Learned estimates of DFT results for materials that may not exist (not first-principles results)

We ran ML-r²SCAN on intermetallic YSc₃Ga₈ in P3m1 and found that its longitudinal sound speed is 5.31 km/s. We ran ML-r²SCAN on Pr2Zn2Si in Immm and found that its longitudinal sound speed is 4.24 km/s. When HfScAuAl in P-3m1 is calculated with ML-r²SCAN, the longitudinal sound speed is 4.22 km/s. When K₂Fe₃Cu₃Ag₄S₉ in P4̄m2 is calculated with ML-r²SCAN, the longitudinal sound speed is 4.04 km/s.